Machine-learning estimates, not calculations

Compound	Space group	Case	Theory	Result
molybdenite (MoS2)	P63/mmc	complex of interstitial fluorine and an extra, interstitial nitrogen atom	estimated HSE06	energy released by the reaction F_i(-1) + N_i(-1) → F_i–N_i(-2) 0.03 eV
beta-Si3N4	P63/m	Mg-on-Si substitution adjacent to a single I atom replacing N	surrogate HSE06	binding energy of the complex formed via I_N(+2) + Mg_Si(-1) → I_N–Mg_Si(+1) 2.53 eV
InGaZnO4	P2/m	nearest-neighbor pair of Fe at an In site and Ba replacing a Ga atom, an ordered alloy	ML-predicted HSE06	association energy for Ba_Ga(0) + Fe_In(0) → Ba_Ga–Fe_In(0) 0.49 eV
silicon	-	interstitial F next to a Li_i interstitial	estimated HSE06	neutral binding energy 1.57 eV